A fitted model's guesses for real and hypothetical materials.

With ML-HSE06, we obtain for a Br substitutional on S (Br_S) in AIS [No. 166] (remark: further charges may be stable) a (+/0) charge transition level above the VBM of 0.9 eV.

Calculations on Pt5PdMg2 [No. 55] with ML-r2SCAN yield an enthalpy of formation of -0.6 eV atom⁻¹.

Calculations on In (101)/delafossite-structured PdCoO2 (01−11) with ML-r²SCAN+rVV10 (remark: this method failed a lab check) yield a separation work of 1.9 J/m².

With ML-HSE06, we obtain for a S antisite on the As site (S_As) in In3AsS6 [No. 180] (remark: further charges may be stable) a (0/-) charge transition level above the VBM of 0.8 eV.

With ML-r²SCAN+rVV10, we obtain for Pr4AsP3 [Pm-3m] an enthalpy of formation of -1.8 eV atom⁻¹.

With ML-r²SCAN+rVV10 with HSE06 band edges, we obtain for a Zn substitutional on Mg (Zn_Mg) in ordered Mg0.2Cd0.8S [No. 160] (at the defect's most favorable μ limit) (remark: further charges may be stable) a formation energy for EF in the middle of the band gap of 0.1 eV.

With ML-r²SCAN with hybrid band edges, we obtain for amorphous La0.7Zr0.3O0.37N0.86 on 4H-SiC (remark: a learned potential made the glass; this method failed a lab check) an electron injection barrier of -0.5 eV.

Calculations on a Nb2Ra3O8(10-11) slab [No. 166] (from the bulk band edges) with ML-HSE06 yield an IP of 5.6 eV.

Calculations on a neutral Cl vacancy (V_Cl) in C5H13ClN2O [No. 4] (Cl-rich regime) with ML-r2SCAN yield a formation enthalpy of 3.8 eV.

Calculations on a strontium gallium tantalate(100) slab [No. 225] with ML-r²SCAN+U yield a surface formation energy of 1.4 J/m².

Calculations on Ti0.72Ni0.16Mo0.12 glass with ML-r2SCAN (remark: a learned potential made the glass) yield a formation energy of 0.0 eV atom⁻¹.

With an ML model of a dielectric-dependent hybrid + SOC, we obtain for a CaSnO3/Sr0.5Ca0.5Hf0.25Sn0.75O3 heterostructure (substrate: LaAl0.75Ga0.25O3(001)) (remark: this method failed a lab check) an Ev(CaSnO3) - Ev(Sr0.5Ca0.5Hf0.25Sn0.75O3) of -0.1 eV.

Calculations on F on Se's site in Mg4CdSe5 [I-4] with ML-HSE06 (remark: further charges may be stable) yield a (+/0) charge transition level above the VBM of 2.5 eV.

Calculations on VMnZn3N4 [No. 36] with ML-r2SCAN yield a bulk elastic modulus of 146 GPa.

Calculations on Sn2CaO5 [No. 2] with ML-HSE06 yield a predicted bandgap energy of 3.5 eV.

Calculations on CaS (100) on a Th3N4 (0001) substrate with ML-r²SCAN+rVV10 with HSE06 band edges yield an Ev(CaS) - Ev(Th3N4) of -1.0 eV.